Approximate values from a learned model for materials that may not exist:

[ML-r2SCAN+rVV10 with HSE06 band edges] Th(100)/AlO2H(100) contact (remark: this method failed a lab check): n-type Schottky barrier = 2.33 eV
[ML-HSE06 with spin–orbit coupling] interface of SiGe (28.125% Ge) with MgSSe (31.25% Se) on Si0.5Ge0.5(110) (remark: this method failed a lab check): valence band lineup (Si0.71875Ge0.28125 measured from MgS0.6875Se0.3125) = 2.15 eV